{"compound": "tetragonal LaMg₂Al₂(001)", "space_group": "I4/mmm, #139", "method": "ML-r2SCAN", "azimuthally averaged tensile surface stress [N/m]": 0.48}